Rough figures, taken from calculations and perturbed at random.

Question: For MoB(001)/MgTa2O6(100) (remark: this method failed a lab check: a barrier's change between two metals on one substrate), what is the Φ_Bp in approximate r2SCAN+rVV10 with HSE06 band edges? Answer: 3.4 eV.
For the ε(−/2−) − E_v of C at the Si position neighboring a Si-site vacancy in quartz (SiO2) (P3_221) (remark: the host may rearrange around C_Si–v_Si(-1); C_Si–v_Si(-2) has rearranged away from the named sites; the host may rearrange around C_Si–v_Si(-2); C_Si–v_Si(-2) may not be converged; C_Si–v_Si can rearrange into a lower defect), approximate PBE0 yields about 4.86 eV.
The table lists the approximate r2SCAN (VASP, relaxed) energy change on segregation from the bulk for the P-on-Ge defect in atomic layer 3 (site 3, next to 3 Ge and 1 Si atoms) of the Si0.5Ge0.5/amorphous Ti0.33(Si,Ge)0.67 junction, sample 4 as -0.16 eV.
Within the approximate r2SCAN approximation, the grain-boundary segregation free energy ΔG_seg for Pt in Ag at 450 K takes the value about 0.23 eV.
If approximate HSE06 is used for K migration by the interstitial mechanism in Si2N2O (Cmc21, orthorhombic, charge +1), the resulting E_m along [0 0 1] is 0.76 eV.
Approximate r2SCAN+rVV10 with HSE06 band edges | Ti6Ge5(010)/InTaO4(110) (remark: this method failed a lab check: a barrier's change between two metals on one substrate) | Φ_Bn | about 0.78 eV
Approximate r2SCAN+rVV10 with HSE06 band edges predicts the hole barrier from InGaP2 into Ca2SnO4 for the InGaP2(112) [zincblende (110)]/Ca2SnO4(010) interface to be about 2.24 eV.
If approximate HSE06 is used for the Si0.75Ge0.25/Si(001) heterostructure with an interfacial Ge or Si atom replaced by Te (areal density 1.69 × 10¹⁴ cm⁻²) (remark: the alloy is an ordered stand-in), the resulting E(impurity in Si0.75Ge0.25) − E(impurity in Si) is -0.09 eV.
Going by approximate HSE06 with spin–orbit coupling, the electron barrier from GaAs into GaAs0.75Sb0.25 for GaAs/GaAs0.75Sb0.25 on AlAs0.9375P0.0625(001) should be about -0.13 eV.
With approximate r2SCAN, the migration barrier ΔE_m in all three dimensions (upper limit) for V_Hf-mediated Si_Hf diffusion in HfO2 (P2_1/c, monoclinic, net charge -4) is 5.38 eV.
Note that the approximate r2SCAN (Ansatz, on a learned potential's structure, mesh ang: 24) segregation energy normalised per defect for a Σ = 3 (112) boundary in tungsten with Si_W at the site of large free volume is about -0.43 eV.
The table lists the approximate r2SCAN (VASP, relaxed) energy change on segregation from the bulk for Se substituting for Ge in the amorphous Ti0.50(Si,Ge)0.50 contact film on Si0.5Ge0.5 (site 5 with 3 Ti, 1 Ge and 1 Si neighbors, wide sample 10) as -3.18 eV.
Property: E_m along [0 1 0]; system: P interstitial migration in Ga2O3 (C2/m, β-phase, triply positive); approximate HSE06 value: about 2.5 eV.
In the case of P in place of Ge or Si at the interface of Si0.5Ge0.5 on Si(110) (1.19×10¹⁴ per cm²) (remark: the alloy is an ordered stand-in), the energy for Si-site substitution in the Si0.5Ge0.5 interior with respect to the main interfacial site from approximate r2SCAN is 0.10 eV.
Within the approximate r2SCAN approximation, the ε(+/0) − E_v for N at the O position neighboring an interstitial Cu atom in α-Al2O3 takes the value about 2.8 eV.
For F on O's site next to La on Zr's site in ZrSiO4 (I41/amd), the lowest calculated energy vs. the NN pair (charge 0, separation 4.06 Å) expected from approximate r2SCAN is 0.32 eV.
The value we adopt for the approximate HSE06 E_m along [0 1 0] of He interstitial migration in Al2O3 (C2/m, θ-phase, net charge 0) is about 0.5 eV.
